| crystal | space group | method | hole effective mass [m_0] |
|---|---|---|---|
| SmY2SiBS8 | R-3m, no. 166 | ML-r2SCAN | 1.85 |
| Ba2CdTe3 | Pnma | ML-r2SCAN | 0.83 |
| Sr4VPPb4O13 | Cc, no. 9 | ML-r2SCAN+rVV10 | 2.72 |
| Ac5Y3UAs2W6N20 | Pmmm, no. 47 | ML-r2SCAN | 1.06 |
| BaVSi2O7 | I4/m | ML-r2SCAN+U | 16.6 |
| Ra3NdCrO6 | R-3c, no. 167 | ML-r2SCAN+U | 12.0 |
| SrBeTe2 | R-3m, no. 166 | ML-r2SCAN+rVV10 | 0.54 |
| Cu4ZrSe4 | I-42m | ML-r2SCAN | 1.57 |
| Ca2ScPaS6 | C2, no. 5 | ML-r2SCAN+rVV10 | 1.71 |
| RbScTa2O7 | P-1, no. 2 | ML-r2SCAN | 6.9 |
| RaSrBiI | R3m, no. 160 | ML-r2SCAN+rVV10 | 1.96 |
| C13H23F3O3 | P1, no. 1 | ML-r2SCAN+rVV10 | 16.4 |